Estimates for ideal, clean interfaces

1. tetragonal WSi2(110)/AlB2-type YbSi2(10-11) interface: ML-r2SCAN+rVV10 work per unit area to separate the interface into two free surfaces 2.25 J/m^2
2. TiAl(101) on ZrN(001) (rock salt structure): ML-r2SCAN+rVV10 (remark: this method has passed no lab check, and failed one on pairs that react) reversible work per unit area to separate the interface into two free surfaces 2.29 J/m^2
3. hexagonal Mg(10-11)/tetragonal AgGaSe2(101) interface: ML-r2SCAN+rVV10 (remark: this method failed a lab check: work of separation) work per unit area to separate the interface into two free surfaces 1.19 J/m^2
4. bcc W(100)/hexagonal VP(10-10) interface: ML-r2SCAN+rVV10 work per unit area to separate the interface into two free surfaces 4.25 J/m^2
5. L21 Co2FeAl(110)/orthorhombic InS(100) interface: ML-r2SCAN+rVV10 (remark: this method failed a lab check: work of separation) work per unit area to separate the interface into two free surfaces 1.76 J/m^2
6. rhombohedral Ni3Se2(10-11)/tetragonal BaZrN2(001) interface: ML-r2SCAN+rVV10 (remark: this method failed a lab check: work of separation) work per unit area to separate the interface into two free surfaces 1.32 J/m^2
7. Chevrel-phase Mo3Te4(10-11)/MAX-phase Ti2AlN(0001) interface: ML-r2SCAN+rVV10 work per unit area to separate the interface into two free surfaces 2.49 J/m^2
8. Ni(111) coating on Al-terminated Nb2AlC(0001): ML-r2SCAN+rVV10 (remark: this method has passed no lab check, and failed one on pairs that react) reversible work per unit area to separate the interface into two free surfaces 4.54 J/m^2
9. I-42d ZnSnSb2(110) on P-4m2 InGaSb2(100) [zincblende (110)]: ML-r2SCAN+rVV10 work per unit area to separate the interface into two free surfaces 1.29 J/m^2
10. P-6m2 NbN(10-10) on R-3m KErS2(0001): ML-r2SCAN+rVV10 (remark: this method failed a lab check: work of separation) work per unit area to separate the interface into two free surfaces 0.41 J/m^2
11. P-6m2 TaN(11-20) on Fm-3m Ar(100): ML-r2SCAN+rVV10 (remark: this method failed a lab check: work of separation) work per unit area to separate the interface into two free surfaces 0.18 J/m^2
12. Pt(001) coating on Mo2C(111): ML-r2SCAN+rVV10 (remark: this method has passed no lab check, and failed one on pairs that react) reversible work per unit area to separate the interface into two free surfaces 4.51 J/m^2